Predictions of a model fitted to DFT.

With ML-r²SCAN, we obtain for BaCoRuO6 (space group #149) a mean electron mass of 4.6 electron masses. Calculations on melt-quenched amorphous Al12As27Se45Te16 with an ML model of a learned potential yield a density of 4.46 g/cm³. Calculations on a cubic TiN(100) contact on orthorhombic Ag2BaSnSe4(010) with ML-r2SCAN+rVV10 with HSE06 band edges (remark: this method failed a lab check) yield an electron barrier of 0.21 eV. Calculations on amorphous Si50N41La9 oxide with ML-r2SCAN with HSE06's shift (remark: a learned potential made the glass; this method failed a lab check) yield a predicted Tauc gap of 4.95 eV. With ML-r²SCAN, we obtain for crystalline Re3Ti on amorphous Al2O3 with 4.5 O/nm² between them (remark: a learned potential made the glass) a unrelaxed work of separation of 2.24 J/m². Calculations on KSrCrCu2Cl10 (space group #163) with ML-r2SCAN+U+rVV10 yield a hole mass of 13.5 m_e. With ML-r²SCAN, we obtain for a neutral Pd vacancy in ScPd2Ge3 (space group I4/mmm) (Pd-rich) a defect formation energy of 1.30 eV. Calculations on the (211) surface of BiAlAs2 (space group I-42d) with ML-r2SCAN+rVV10 yield a surface energy of 0.54 J/m². With ML-HSE06, we obtain for KNaCdSiS4 (space group #18) a predicted band gap of 3.65 eV. With ML-r²SCAN, we obtain for Ni16Si7SeO40 (space group #8) an energy of formation of -1.63 eV per atom. With ML-r²SCAN, we obtain for TlCo2O4 (space group P21/m) an energy of formation of -1.12 eV per atom. Calculations on Er2Pt (0 0 1) (space group #62) with ML-r²SCAN yield a surface energy of 1.17 J/m². With ML-r2SCAN+rVV10 with HSE06 band edges, we obtain for a film of Cu(001) on LiTaO3(10−10) (lithium niobate type) an electron barrier of 1.31 eV. With ML-r²SCAN, we obtain for Tl3Sn9C6Se4S2 (0001) (space group #166) a surface energy of 0.08 J/m². Calculations on a-Cu79Fe21 (2.607 g/cm3) with ML-r2SCAN+rVV10 (remark: a learned potential made the glass) yield a formation energy of 0.33 eV/atom. With ML-r2SCAN+rVV10, we obtain for melt-quenched amorphous Mg0.25Se0.75 (remark: a learned potential made the glass) a formation energy of -0.49 eV/atom. With ML-r²SCAN, we obtain for FeIr2Zn (space group #173) a shear modulus of 98 GPa. Calculations on Cr on In's site in Ba3In2P4 (space group C2/c) (in the growth that favours it most) with ML-r2SCAN+rVV10 with HSE06 band edges (remark: further charges may be stable) yield a formation energy with Fermi level in mid gap of 0.79 eV. With ML-DD-RSH-CAM, we obtain for S vacancy in SrNb2S4 (space group Pbcm) (remark: further charges may be stable) a transition level above valence band (0/-1) of 0.88 eV. Calculations on orthorhombic K2PtS2(013)/hexagonal WSe2(0001) with ML-r2SCAN+rVV10 with HSE06 band edges yield a valence offset (film less substrate) of 0.33 eV. With ML-r²SCAN, we obtain for amorphous Sb83Al17 oxynitride with 30% N (remark: a learned potential made the glass) a formation energy of -1.40 eV/atom. With ML-r2SCAN+rVV10, we obtain for RbCaRhCl6 (0001) (space group #149) a surface energy of 0.21 J/m². With ML-r²SCAN, we obtain for SmZrF7 (space group #14) a bulk modulus of 59 GPa. Calculations on Zr4Al2Si6Mo21 (space group R3m) with ML-r²SCAN yield a predicted band gap of 0.00 eV.